Estimated by a model fitted to DFT

surrogate HSE06 hybrid DFT predicts that Sn migration by the interstitial mechanism in WSe2 (P63/mmc) (bulk 2H, charge +1) has a migration barrier of 1.36 eV.
ML-estimated r2SCAN meta-GGA predicts that Vac_Ti-mediated Ca_Ti diffusion in C54 titanium disilicide has a migration barrier of 3.74 eV.
ML-r2SCAN meta-GGA gives migration of the Br interstitial in orthorhombic yttrium(III) fluoride (charge state -1) a migration barrier of 0.84 eV.
ML-r2SCAN meta-GGA predicts that migration of the Co interstitial in cuprite dicopper oxide (charge state +1) has a migration barrier of 0.66 eV.
estimated HSE06 hybrid DFT gives Br migration by the vacancy mechanism in BeO (P63mc) (wurtzite, on O's site, paired with a vacancy of O, charge -1) a migration barrier of 5.35 eV.
estimated r2SCAN meta-GGA predicts that migration of the Nb interstitial in CdTe (cadmium(II) telluride) (charge state +5) has a migration barrier of 1.55 eV.
ML-r2SCAN meta-GGA gives Ru migration by the vacancy mechanism in C (Fd-3m) (diamond-cubic, on C's site, paired with a vacancy of C, charge 0) a migration barrier of 8.02 eV.
ML-estimated r2SCAN meta-GGA predicts that Fe migration by the interstitial mechanism in Sc2O3 (Ia-3) (bixbyite, charge +2) has a migration barrier of 1.39 eV.